Cu₂Mg₇Zn₁₉Te₂₇ (copper magnesium zinc telluride) (Imm2, #44), (010) surface plane
functional: ML-r2SCAN
ionization energy: 5.24 eV

indium oxyfluoride (InOF) (Cmmm, #65), (010) surface plane
functional: ML-r2SCAN
ionization energy: 7.71 eV

ordered Hg₀.₂₅Cd₀.₇₅Te (102) surface (C2, #5)
functional: ML-r2SCAN
ionization energy: 5.46 eV

ScVTe₂O₈ (201̄) surface (P2₁/c, #14)
functional: ML-r2SCAN
ionization energy: 7.06 eV

Pb₄AlSb₃O₁₃ (101̄4) surface (R3m, #160)
functional: ML-r2SCAN
ionization energy: 5.71 eV

Sr₈Ti₃Ta₄O₂₄ (strontium titanium tantalum oxide) (P3̄m1, #164), (0001) surface plane
functional: ML-r2SCAN
ionization energy: 5.25 eV

ordered LaGa₀.₅Al₀.₅O₃ (0001) surface (R3̄, #148)
functional: ML-r2SCAN
ionization energy: 5.74 eV

SrLaBiTe (strontium lanthanum bismuth telluride) (F4̄3m, #216), (331) surface plane
functional: ML-r2SCAN
ionization energy: 3.86 eV